Learned estimates of DFT results for real and hypothetical materials

When C12H8TcN4 (C2/c) is calculated with ML-r²SCAN+rVV10, the estimated gap slope with log volume is 0.28 eV. We ran ML-r2SCAN on BaHf2N9Zr6 (C2/m) and found that its cohesive energy is 6.91 eV/atom. When CdFe2O6S2Sr4 (P-4m2) is calculated with ML-r2SCAN, the Curie Weiss temperature is -1342 K. We ran ML-r²SCAN+U shifted to the HSE06 gap on Lu2O5V (C2/c) and found that its onset of direct absorption at 10 per μm is 4.88 eV. When K2MnSnTe4 (I-42m) is calculated with ML-r²SCAN+rVV10, the mean sound speed is 1.78 km/s. We ran ML-r²SCAN+rVV10 on K3Np3S8Sb (R-3m) and found that its states at Fermi level is 0.334 per eV per atom. When Mg4CaAu5Ge (P-6m2) is calculated with ML-r2SCAN, the Young's modulus is 65 GPa. We ran ML-r2SCAN on Ga2La4Pd2RhSnY2 (Pmmn) and found that its lowest plasma frequency is 1.65 eV. We ran ML-r2SCAN on Ag2TlV2Se6 (C2/m) and found that its states at Fermi level is 0.191 per eV per atom. When Al3Ta3Y (R-3) is calculated with ML-r2SCAN, the interband ε2 (3 eV) is 16.1. We ran ML-r²SCAN+rVV10 on CsTlPuCl5 (C2/c) and found that its magnetisation is 0.216 T. We ran ML-r²SCAN+rVV10 shifted to the HSE06 gap on HgSe4SiSr (Ama2) and found that its direct absorption at 589 nm is 0.0 per μm.